At the ML-DFT-HSE06 level, orthorhombic Ga3SbS3 (Pmn21, no. 31) shows an estimated band gap of 1.72 eV.
According to ML-DFT-r2SCAN, tetragonal PdLa2Ge2 (I41/amd, no. 141) has a bulk modulus of 76 GPa.
At the ML-r2SCAN+rVV10 level, Pm-3m Pd3Sn(100) on Fm-3m CaF2(110) (remark: this method failed a lab check) shows a work of separation of 0.65 J/m².
At the ML-DFT-r2SCAN level, ZnB2S4 (Pc) (remark: without LO-TO splitting) shows a highest zone-center phonon frequency of 734 cm-1.
According to ML-r2SCAN+rVV10 with HSE06 band edges, 1L SnS in contact with Cu(111) (remark: this method failed a lab check) has an electron barrier of 0.90 eV.
At the ML-r2SCAN+rVV10 level, tetragonal lanthanum oxybromide (P4/nmm, no. 129) (remark: without LO-TO splitting) shows a highest zone-center phonon frequency of 462 cm-1.
According to ML-r2SCAN+rVV10, Fd-3m MgAl2O4(110) on F-43m InAs(110) (remark: this method failed a lab check) has a work of separation of 0.84 J/m².
At the ML-r2SCAN with HSE06's shift level, amorphous Nb57Cu32Bi11 oxide (remark: a learned potential made the glass; this method failed a lab check) shows an estimated Tauc gap of 3.83 eV.